Machine-learning estimates, not calculations

Sb2Te(0001) deposited on TaGe2(10-11) was studied in ML-estimated r²SCAN+rVV10, where its work of separation equals 0.93 J/m².

TiW(100) [bcc (100)] deposited on FeSi(100) was studied in ML-estimated r²SCAN+rVV10 (remark: this method failed a lab check: work of separation), where its work of separation equals 5.23 J/m².

Within ML-estimated r²SCAN+rVV10, CsF(110) deposited on TeO2(110) is found to have a work of separation of 0.52 J/m².

Within ML-estimated r²SCAN+rVV10, TaB(001) deposited on LiGa(100) is found to have a work of separation of 2.81 J/m².

LiPb(10-11) deposited on tetragonal GeO2(100) was studied in ML-estimated r²SCAN+rVV10 (remark: this method failed a lab check: work of separation), where its work of separation equals 1.2 J/m².

Within ML-estimated r²SCAN+rVV10, CaTi2O4(001) deposited on SrZnO2(001) (remark: this method failed a lab check: work of separation) is found to have a work of separation of 1.45 J/m².

Within ML-estimated r²SCAN+rVV10, Ga(010) on CeO2(110) (fluorite structure) (remark: this method failed a lab check: a work of adhesion's change between two substrates) is found to have a work of separation of 1.5 J/m².

Within ML-estimated r²SCAN+rVV10, MoSi2(110) deposited on Mo(110) is found to have a work of separation of 4.9 J/m².

Within ML-estimated r²SCAN+rVV10, Ta5Si3(101) deposited on ZrIr3(111) is found to have a work of separation of 4.88 J/m².

Within ML-estimated r²SCAN+rVV10, Pb(111) deposited on KLaO2(0001) (remark: this method failed a lab check: work of separation) is found to have a work of separation of 0.32 J/m².

YPtSb(100) deposited on BaHBr(001) was studied in ML-estimated r²SCAN+rVV10, where its work of separation equals 0.8 J/m².

Ta(110) on ZnWO4(010) (wolframite structure) was studied in ML-estimated r²SCAN+rVV10 (remark: this method failed a lab check: a work of adhesion's change between two substrates), where its work of separation equals 2.17 J/m².

P4/mmm PdHg(110) on Fm-3m PbF2(111) was studied in ML-estimated r²SCAN+rVV10 (remark: this method failed a lab check: work of separation), where its work of separation equals 0.45 J/m².

α-W(100) deposited on TaN(11-20) (P-62m) was studied in ML-estimated r²SCAN+rVV10, where its work of separation equals 4.28 J/m².

P63/mmc Zr(0001) on Cmcm YGe(010) was studied in ML-estimated r²SCAN+rVV10, where its work of separation equals 3.2 J/m².

Within ML-estimated r²SCAN+rVV10, FeAl3Si2(001) deposited on HgPo(110) is found to have a work of separation of 1.95 J/m².

Ti2InN(0001) deposited on CuSe2(101) was studied in ML-estimated r²SCAN+rVV10, where its work of separation equals 4.42 J/m².

YB4(110) deposited on Mo2GaC(0001) was studied in ML-estimated r²SCAN+rVV10, where its work of separation equals 4.58 J/m².

Within ML-estimated r²SCAN+rVV10, Pb(001) deposited on N-terminated tungsten carbide-type TaN(0001) (remark: this method has passed no lab check, and failed one on pairs that react) is found to have a work of separation of 1.55 J/m².

Within ML-estimated r²SCAN+rVV10, Pd(110) deposited on ZrSiS(001) is found to have a work of separation of 1.94 J/m².

NbRh3(111) deposited on ErMg(111) was studied in ML-estimated r²SCAN+rVV10, where its work of separation equals 3.79 J/m².

Pm-3m LaCd(111) on P63/mmc Ti2GaN(0001) was studied in ML-estimated r²SCAN+rVV10, where its work of separation equals 2.72 J/m².

Within ML-estimated r²SCAN+rVV10, PdTe(10-10) deposited on TaC(100) is found to have a work of separation of 1.01 J/m².

Within ML-estimated r²SCAN+rVV10, Al3Sc(111) deposited on LaScO3(100) (remark: this method failed a lab check: a work of adhesion's change between two substrates) is found to have a work of separation of 1.32 J/m².